Estimated by a model fitted to DFT

A complex of a Fe-on-Y substitution and a S-on-O substitution (FeY–SO) in C-type Y$_{2}$O$_{3}$ was studied in ML-hybrid DFT (HSE06) (remark: shallow levels aren't counted), where its transition level ε(5+/4+) measured from the VBM equals 0.18 eV.
Within surrogate hybrid DFT (HSE06), a complex of a Hf-on-Zr substitution and a W-on-Zr substitution (HfZr–WZr) in monoclinic ZrO$_{2}$ (remark: shallow levels aren't counted) is found to have a transition level ε(1+/0) measured from the VBM of 3.51 eV.
Within ML-predicted hybrid DFT (HSE06), a complex of a P-on-O substitution and interstitial Co (P$_\text{O}$–Co$_\text{i}$) in baddeleyite-type HfO$_{2}$ (remark: shallow levels aren't counted) is found to have a transition level ε(5+/4+) measured from the VBM of 1.79 eV.
A complex of a P-on-O substitution and a Zr-on-Sn substitution (PO–ZrSn) in alpha-SnO was studied in estimated hybrid DFT (HSE06) (remark: shallow levels aren't counted), where its transition level ε(1+/0) measured from the VBM equals 0.17 eV.
Within ML-hybrid DFT (HSE06), a complex of a F-on-P substitution and interstitial K (F$_\text{P}$–K$_\text{i}$) in 3C-GaP (remark: shallow levels aren't counted) is found to have a transition level ε(2+/1+) measured from the VBM of 0.6 eV.
Within ML-predicted hybrid DFT (HSE06), a complex of a W-on-Zr substitution and a Zn-on-Si substitution (WZr–ZnSi) in zircon-type ZrSiO$_{4}$ (remark: shallow levels aren't counted) is found to have a transition level ε(2−/3−) measured from the VBM of 6.23 eV.
Within ML-predicted hybrid DFT (HSE06), a complex of an Al-on-Mg substitution and an As-on-Mg substitution (AlMg–AsMg) in rock-salt MgO (remark: shallow levels aren't counted) is found to have a transition level ε(3+/2+) measured from the VBM of 2.11 eV.
Within ML-hybrid DFT (HSE06), a complex of a W-on-Al substitution and the Al vacancy (WAl–VAl) in zinc-blende AlAs (F$\bar{4}$3m, cubic) (remark: shallow levels aren't counted) is found to have a transition level ε(2+/1+) measured from the VBM of 0.33 eV.
Ag on Ga's site next to F on O's site in beta-Ga2O3 (C2/m) was studied in surrogate hybrid DFT (HSE06) (remark: shallow levels aren't counted), where its transition level ε(0/1−) measured from the VBM equals 1.57 eV.
Within estimated hybrid DFT (HSE06), a complex of interstitial Li and interstitial Na (Li$_\text{i}$–Na$_\text{i}$) in zinc-blende SiGe (an ordered alloy) (remark: shallow levels aren't counted) is found to have a transition level ε(2+/0) measured from the VBM of 0.92 eV.
A complex of a Te-on-Si substitution and interstitial Cr (Te$_\text{Si}$–Cr$_\text{i}$) in 4H-SiC was studied in ML-predicted hybrid DFT (HSE06) (remark: shallow levels aren't counted), where its transition level ε(4+/3+) measured from the VBM equals 0.09 eV.
A complex of a P-on-In substitution and a W-on-Ga substitution (PIn–WGa) in InGaZnO$_{4}$ (P2/m, monoclinic) (an ordered alloy) was studied in estimated hybrid DFT (HSE06) (remark: shallow levels aren't counted), where its transition level ε(5+/4+) measured from the VBM equals 1.64 eV.